neodymium aluminate (NdAlO3) (Pnma) by ML-DFT-r2SCAN -> hole effective mass 2.11 m_0
Ba4Sr8Si3Ge9 (P1) by ML-DFT-r2SCAN -> bulk elastic modulus 37.4 GPa
K3Al2CrAs4O16 (Cmcm) by ML-r2SCANh (remark: without LO-TO splitting) -> highest phonon wavenumber at q = 0 (without LO–TO splitting) 1023 cm-1
barium magnesium rhenium oxide (Ba2MgReO6) (I4/m), (100) surface by ML-DFT-r2SCAN -> surface energy γ 1.05 J m⁻²
Sr2ZnMoO6 (I4/m), fluorine substituting for oxygen by ML-r2SCAN with HSE06 band edges (remark: further charges may be stable) -> (+/0) donor level above the valence band 3.06 eV
SmAgS2 (C2/m) by ML-DFT-r2SCAN -> CBM effective mass 0.71 m_0
palladium containing dissolved cadmium at 500 kelvin by ML-DFT-r2SCAN -> Gibbs energy of GB segregation -0.15 eV
Ir2Al (P2/m) by ML-DFT-r2SCAN -> predicted electronic band gap 0.00 eV